Surrogate-model predictions

crystal & case & method & remark & result \\
\hline
4H-SiC & N interstitial beside Zn replacing a Si atom & surrogate HSE06 & shallow levels aren't counted & transition level above valence band (0/-1) 1.3 eV \\
low quartz (SiO2) & P on Si's site next to interstitial Fe & estimated HSE06 & shallow levels aren't counted & transition level for +2/+1 relative to the VBM 2.73 eV \\